Neural-network predictions for known or invented materials

When RaV10Fe2NiO27 (011) (space group P1) is calculated with ML-r²SCAN+U, the predicted surface electronic gap is 0.6 eV.

When HoOF (10-11) (space group R-3m) is calculated with ML-DFT (r2SCAN) (remark: 4f levels left out), the predicted surface electronic gap is 5.3 eV.

When Cd2ZnTe3 (10-1) (space group Cc) is calculated with ML-DFT (r2SCAN), the predicted surface electronic gap is 1.4 eV.

When the (01-1) surface of Bi4Nb2O11 (space group P-1) is calculated with ML-DFT (r2SCAN), the predicted surface electronic gap is 2.8 eV.

When the (120) surface of Na8MoW3Se4S12 (space group Pca21) is calculated with ML-r²SCAN+rVV10, the predicted surface electronic gap is 1.3 eV.

We ran ML-r²SCAN+rVV10 on ZnLa2Te4 (111) (space group Fd-3m) and found that its predicted surface electronic gap is 0.2 eV.

We ran ML-r²SCAN+rVV10 on the (101) surface of BiSbS3 (space group Pnma) and found that its predicted surface electronic gap is 1.2 eV.

When PtCdAg2Se4 (211) (space group I-42m) is calculated with ML-r²SCAN+rVV10, the predicted surface electronic gap is 0.0 eV.